Estimates from a network trained on simulations for real and hypothetical materials:

Compound & Space group & System & Functional & Remark & Result \\
\hline
GaP/Hg$_{0.5}$Zn$_{0.375}$Mg$_{0.125}$S heterojunction, coherently strained to (110)-oriented GaAs & - & - & ML-HSE06 + spin-orbit coupling & this method failed a lab check & VBO (GaP − Hg$_{0.5}$Zn$_{0.375}$Mg$_{0.125}$S) 0.7 eV \\
triclinic BiLaCsSb$_{3}$O$_{11}$ & P$\bar{1}$ & - & ML-r²SCAN+U & - & formation energy -2.0 eV atom⁻¹ \\
trigonal La$_{2}$O$_{2}$S(0001) covered by hexagonal Ta$_{2}$GaC(0001) & - & - & ML-r²SCAN+rVV10 & this method failed a lab check & work of interfacial separation 1.9 J/m^2 \\
orthorhombic Pt$_{2}$PdAg$_{28}$Ni & Amm2 & - & ML-r²SCAN & - & plasma frequency 6.0 eV \\
a-(GeO$_{2}$)$_{0.65}$(ZrO$_{2}$)$_{0.23}$(SnO$_{2}$)$_{0.12}$ & - & - & ML-r²SCAN & a learned potential made the glass & total dielectric constant (electronic + ionic) 10 \\
Hg0.5Zn0.5S0.3125Te0.6875/ZnS0.4375Te0.5625 on GaSb(110) & - & - & ML-HSE06 + spin-orbit coupling & this method failed a lab check & CBO (ZnS$_{0.4375}$Te$_{0.5625}$ − Hg$_{0.5}$Zn$_{0.5}$S$_{0.3125}$Te$_{0.6875}$) 0.6 eV \\
α-In$_{2}$Se$_{3}$ monolayer (tetrahedral In down) on a CoSi$_{2}$(110) electrode & - & - & ML-r²SCAN+rVV10 with HSE06 band edges & this method failed a lab check & E$_{c}$ − E$_{F}$ at the interface 0.4 eV \\
ZrNCl monolayer on a Bi(0001) electrode & - & - & ML-r²SCAN+rVV10 & - & ideal work of separation (unrelaxed) 0.2 J/m^2 \\
orthorhombic Pt$_{3}$LaGe & Cmcm & (130) face & ML-r²SCAN & - & specific surface energy 1.1 J/m^2 \\
Ca3As4 & Fdd2 & Ca migration by the vacancy mechanism, path: the easiest & ML-r²SCAN+rVV10 on a learned potential's paths & - & migration energy 1.0 eV \\
tetragonal BIrBr$_{2}$F$_{4}$ & P4$_{2}$/mcm & - & ML-r²SCAN & - & formation energy -1.7 eV atom⁻¹ \\
NiZrO3 & R-3 & - & ML-r²SCAN+U & - & hole mass 7 m_0 \\